crystal & system & theory & heat of solution from its element [eV] \\
\hline
body-centered cubic ruthenium & V as a dilute alloying solute & ML-r2SCAN & -1.06 \\